# Surrogate-model predictions for materials that may not exist (not calculations)

formula & symmetry & case & method & remark & result \\
\hline
amorphous Ge0.19Se0.22S0.59 & - & - & ML-r²SCAN with HSE06's shift & a learned potential made the glass; this method failed a lab check & predicted Tauc gap 2.2 eV \\
Mg2CoWN4 & Pmn21 & - & ML-hybrid DFT (HSE06) & - & predicted band gap 3.4 eV \\
Sc4Se5 & C2/m & (100) surface & an ML model of the study of adsorption in HSE06 (starting from r²SCAN's structures) & - & adsorption energy of H by HSE06 0.3 eV \\
HfSc6V6Sb4S20 & Immm & - & ML-DFT (r2SCAN) & - & resistivity at 300 K 124 μΩ cm \\